# Predictions of a model fitted to DFT for known or invented materials (not simulated directly)

With ML-r²SCAN with HSE06 band edges, we obtain for bismuth on the lanthanum site (BiLa) in BiLaTeO6 (space group P312) (growth conditions most conducive to defect formation) (remark: further charges may be stable) a formation energy for EF in the middle of the band gap of 0.1 eV.